{"formula": "Ba4Cd4Ge19", "sg": "I-43m", "case": "Ge vacancy", "xc": "ML-hybrid DFT (HSE06)", "remark": "further charges may be stable", "acceptor ionization energy (0/−) [eV]": 0.25}
{"formula": "MgGa2Se4", "sg": "P-3m1", "case": "(0001) surface", "xc": "ML-r2SCAN+rVV10", "surface energy σ [J/m²]": 0.12}
{"formula": "Ba4O10Ti3", "sg": "#139", "case": "native Ti interstitial (Ti_i), in the growth that favours it most", "xc": "ML-r2SCAN with HSE06 band edges", "remark": "further charges may be stable", "defect formation energy E^f for a mid-gap Fermi level [eV]": -2.45}
{"formula": "BiLa2Mo3O6", "sg": "#13", "case": "(001) surface", "xc": "an ML model of the study of adsorption in HSE06 (starting from r2SCAN's structures)", "energy of adsorption of OH from the Heyd–Scuseria–Ernzerhof (HSE06) functional [eV]": -0.80}
{"formula": "Ba2O6SrW", "sg": "#14", "xc": "ML-r2SCAN and HSE06", "electronic part of the relative permittivity (εel)": 3.91}
{"formula": "GaAs1−xPx (x = 0.4375)/Hg0.25Zn0.25Cd0.1875Mg0.3125Se heterojunction, (110) orientation, at the in-plane lattice constant of AlAs", "xc": "ML-HSE06 + SOC", "remark": "this method failed a lab check", "electron barrier from GaAs0.5625P0.4375 into Hg0.25Zn0.25Cd0.1875Mg0.3125Se [eV]": -0.55}
{"formula": "amorphous SiO2/HfO2 with an oxide layer of 75% Dy and 25% Pr", "xc": "ML-DFT (r2SCAN)", "remark": "a learned potential made the glass; this method failed a lab check; the HfO2 is largely crystalline", "Vt shift [V]": -0.449}
{"formula": "Eu2FGaO3", "sg": "#129", "xc": "ML-hybrid DFT (HSE06)", "estimated bandgap [eV]": 0.68}
{"formula": "AlAs1−xPx (x = 0.5625)/AlAs1−xPx (x = 0.4375) heterojunction, (001) orientation, at the in-plane lattice constant of GaAs", "xc": "ML-HSE06 + SOC", "remark": "this method failed a lab check", "hole barrier from AlAs0.4375P0.5625 into AlAs0.5625P0.4375 [eV]": -0.04}
{"formula": "CaIn4Rh2Sr", "sg": "#38", "xc": "ML-DFT (r2SCAN)", "bulk modulus B [GPa]": 62}
{"formula": "amorphous Ni43Al33Hf19Zr5 oxide", "xc": "ML-r2SCAN+rVV10", "remark": "a learned potential made the glass", "elastic modulus [GPa]": 134}
{"formula": "Ni2O5Y2", "sg": "#11", "xc": "ML-hybrid DFT (HSE06)", "electronic part of the relative permittivity (εel)": 4.23}